Compound  Symmetry  Functional  Remark  Result
Pb$_{0.5}$Ba$_{0.5}$TiO$_{3}$/PbSnO$_{3}$ (substrate: GdScO$_{3}$(001))  -  an ML model of a dielectric-dependent hybrid + SOC  this method failed a lab check  CBO (PbSnO$_{3}$ − Ba$_{0.5}$Pb$_{0.5}$TiO$_{3}$) 0.3 eV
CuGa2RhS5  Pc  ML-r2SCAN and r2SCAN+rVV10  -  static dielectric constant κ 11